Surrogate-model predictions

* cubic diamond (carbon), Br-F pair (Br_{C}–F_{C}): estimated hybrid DFT (HSE06) binding energy (positive if they attract) (Br_C(+1) + F_C(0) → Br_C–F_C(+1)) 6.21 eV
* HZO (HfZrO₄) (Pc), C-N pair (C_{Zr}–Nᵢ), chemically ordered alloy: estimated hybrid DFT (HSE06) binding energy (positive if they attract) (C_Zr(0) + N_i(-1) → C_Zr–N_i(-1)) 1.66 eV
* alpha-quartz silica (P3₂21), Li-Li pair (Liᵢ–Liᵢ): ML-hybrid DFT (HSE06) (remark: shallow levels aren't counted) transition level above valence band (+2/0) 4.97 eV
* HfSiO4 (I41/amd), Sb migration by the interstitial mechanism, zircon-type, charge +5: surrogate hybrid DFT (HSE06) migration barrier 1.98 eV
* monoclinic hafnium oxide (P2₁/c), As-P pair (As_{Hf}–P_{Hf}): ML-predicted hybrid DFT (HSE06) binding energy (positive if they attract) (between neutral defects) 2.03 eV
* 4H-silicon carbide, Au-Mg pair (Au_{C}–Mg_{Si}): ML-estimated hybrid DFT (HSE06) binding energy (positive if they attract) (between neutral defects) 2.7 eV
* monoclinic ZrO2 (P21/c), Ba on Zr's site next to interstitial F: ML-predicted hybrid DFT (HSE06) binding energy (positive if they attract) (Ba_Zr(0) + F_i(-1) → Ba_Zr–F_i(-1)) 1.86 eV
* rock-salt tantalum carbide (Fm3̄m), diffusion of the Pt_{Ta}-V_{Ta} complex: ML-predicted DFT (r2SCAN) migration barrier 4.45 eV
* β-gallium oxide, Na-O pair (Naᵢ–Oᵢ): ML-hybrid DFT (HSE06) (remark: shallow levels aren't counted) transition level above valence band (+1/-1) 2.66 eV
* rhombohedral lanthanum aluminate (R3̄c), diffusion of interstitial W, charge state +1: surrogate DFT (r2SCAN) migration barrier 1.79 eV
* 2H-tungsten diselenide, Cl-Be pair (Cl_{Se}–Beᵢ): surrogate hybrid DFT (HSE06) (remark: shallow levels aren't counted) transition level above valence band (+2/+1) 0.51 eV
* α-quartz germanium dioxide, Al-W pair (Al_{Ge}–W_{Ge}): estimated hybrid DFT (HSE06) (remark: shallow levels aren't counted) transition level above valence band (0/-1) 4.32 eV
* diamond cubic silicon, O-Fe pair (O_{Si}–Feᵢ): surrogate hybrid DFT (HSE06) binding energy (positive if they attract) (O_Si(0) + Fe_i(+1) → O_Si–Fe_i(+1)) 1.28 eV
* cubic boron arsenide, Al-As pair (Al_{B}–Asᵢ): estimated hybrid DFT (HSE06) binding energy (positive if they attract) (Al_B(0) + As_i(-1) → Al_B–As_i(-1)) 0.23 eV
* rutile tin dioxide (P4₂/mnm), F-Be pair (F_{O}–Beᵢ): ML-estimated hybrid DFT (HSE06) binding energy (positive if they attract) (between neutral defects) -0.32 eV
* wurtzite BeO (P63mc), Ca on Be's site next to La on Be's site: ML-hybrid DFT (HSE06) binding energy (positive if they attract) (Ca_Be(+1) + La_Be(+1) → Ca_Be–La_Be(+2)) 0.25 eV
* zinc-blende GaP (F-43m), Be on Ga's site next to Re on Ga's site: surrogate hybrid DFT (HSE06) binding energy (positive if they attract) (Be_Ga(-1) + Re_Ga(+2) → Be_Ga–Re_Ga(+1)) 0.64 eV
* β-silicon nitride, B-C pair (B_{Si}–C_{N}): estimated hybrid DFT (HSE06) (remark: shallow levels aren't counted) transition level above valence band (0/-1) 2.46 eV
* alpha-alumina, Be-Cd pair (Be_{Al}–Cd_{Al}): ML-hybrid DFT (HSE06) (remark: shallow levels aren't counted) transition level below conduction band (+2/+1) 7.96 eV
* wurtzite gallium nitride (P6₃mc), Al-Zr pair (Al_{Ga}–Zr_{Ga}): estimated hybrid DFT (HSE06) binding energy (positive if they attract) (between neutral defects) 0.01 eV
* diamond-cubic germanium, La–vacancy pair (La_{Ge}–V_{Ge}): ML-predicted hybrid DFT (HSE06) (remark: shallow levels aren't counted) transition level above valence band (-1/-2) 0.51 eV
* cubic gallium antimonide, pair made of Sb-site Si and interstitial vanadium: estimated hybrid DFT (HSE06) binding energy (positive if they attract) (Si_Sb(-1) + vanadium_i(+1) → Si_Sb–vanadium_i(0)) 0.47 eV
* zinc-blende gallium arsenide, Fe-Te pair (Fe_{Ga}–Te_{As}): ML-predicted hybrid DFT (HSE06) (remark: shallow levels aren't counted) transition level above valence band (+1/0) 0.11 eV
* bixbyite In2O3 (Ia-3), F on O's site next to La on In's site: surrogate hybrid DFT (HSE06) binding energy (positive if they attract) (F_O(+1) + La_In(0) → F_O–La_In(+1)) 0.16 eV